# Surrogate-model predictions for real and hypothetical materials

Calculations on V_Ru⁰ in SrRu2As2 [I4/mmm] (Ru-rich growth conditions) with ML-DFT-r2SCAN yield an E_form of 0.90 eV.